ML-r2SCAN+rVV10 predicts that tetragonal ZrNb5In2 (space group P-4m2, No. 115) has an E_form of -0.1 eV atom⁻¹. ML-r2SCAN+rVV10 with HSE06 band edges predicts that monolayer MoSi2N4 on Pd(100) (remark: this method failed a lab check) has an n-type Schottky barrier height of 0.5 eV. ML-r2SCAN predicts that rhombohedral SrAl2P2O7 (space group R32, No. 155) (300 K) has a monoisotopic lattice thermal conductivity of 4 W/(m·K). ML-r2SCAN+rVV10 gives monoclinic Ba6Rh2Pt (space group P21/m, No. 11) an E_form of -0.3 eV atom⁻¹.